Estimates from a network trained on simulations for materials that may not exist (not first-principles results):

According to ML-r²SCAN, AlBaTeH₆ [P1̄] has a zero-point energy (ZPE) of 148 meV/atom. According to ML-r²SCAN, Y₂(TeO₄)₃ [R3̄c] has a zero-point energy (ZPE) of 70.6 meV/atom. At the ML-r²SCAN level, Hf2N2O [Immm] shows a zero-point energy (ZPE) of 68.0 meV/atom. According to ML-r²SCAN, CoSiAgPbS₅ [I4̄] has a zero-point energy (ZPE) of 39.4 meV/atom.